Machine-learning estimates for materials that may not exist.

MgCd2BeSe4 (space group I-4, #82)
functional: ML-r2SCAN+rVV10
remark: without LO-TO splitting
highest phonon wavenumber at q = 0 (without LO–TO splitting): 443 cm^-1

YLi3P2S8 (space group C2/c)
functional: ML-DFT (r2SCAN)
remark: without LO-TO splitting
highest phonon wavenumber at q = 0 (without LO–TO splitting): 606 cm^-1

KCrS2 (space group P6_3/mmc, #194)
functional: ML-DFT (r2SCAN)
remark: without LO-TO splitting
highest phonon wavenumber at q = 0 (without LO–TO splitting): 352 cm^-1

LiWSbO6 (space group C2/m, #12)
functional: ML-DFT (r2SCAN)
remark: without LO-TO splitting
highest phonon wavenumber at q = 0 (without LO–TO splitting): 889 cm^-1

LuInN2 (space group R-3m, #166)
functional: ML-r2SCAN+rVV10
remark: without LO-TO splitting
highest phonon wavenumber at q = 0 (without LO–TO splitting): 560 cm^-1

SnGeS2 (space group Cmcm, #63)
functional: ML-r2SCAN+rVV10
remark: without LO-TO splitting
highest phonon wavenumber at q = 0 (without LO–TO splitting): 321 cm^-1

Na2GeP2 (space group Ibam, #72)
functional: ML-r2SCAN+rVV10
remark: without LO-TO splitting
highest phonon wavenumber at q = 0 (without LO–TO splitting): 380 cm^-1

Tl2ZnBr4 (space group P2_1/m, #11)
functional: ML-r2SCAN+rVV10
remark: without LO-TO splitting
highest phonon wavenumber at q = 0 (without LO–TO splitting): 228 cm^-1

Sc2NbVZn4O12 (space group Cc)
functional: ML-r2SCANh
remark: without LO-TO splitting
highest phonon wavenumber at q = 0 (without LO–TO splitting): 847 cm^-1

La6Pr3Nd2TlO18 (space group Ia-3, #206)
functional: ML-DFT (r2SCAN)
remark: without LO-TO splitting
highest phonon wavenumber at q = 0 (without LO–TO splitting): 531 cm^-1

Cu2GaScS4 (space group I-4, #82)
functional: ML-DFT (r2SCAN)
remark: without LO-TO splitting
highest phonon wavenumber at q = 0 (without LO–TO splitting): 375 cm^-1

LaGdO2Te (space group Cmmm)
functional: ML-DFT (r2SCAN)
remark: without LO-TO splitting
highest phonon wavenumber at q = 0 (without LO–TO splitting): 505 cm^-1

C13H17NO2S (space group P-1)
functional: ML-DFT (r2SCAN)
remark: without LO-TO splitting
highest phonon wavenumber at q = 0 (without LO–TO splitting): 3195 cm^-1

Nb(SO4)F (space group C2/c, #15)
functional: ML-r2SCAN+U
remark: without LO-TO splitting
highest phonon wavenumber at q = 0 (without LO–TO splitting): 1166 cm^-1

HoCu2O4 (space group C2/c, #15)
functional: ML-DFT (r2SCAN)
remark: without LO-TO splitting
highest phonon wavenumber at q = 0 (without LO–TO splitting): 658 cm^-1

Ca3Be5Hg3Te11 (space group P-1, #2)
functional: ML-r2SCAN0
remark: without LO-TO splitting
highest phonon wavenumber at q = 0 (without LO–TO splitting): 526 cm^-1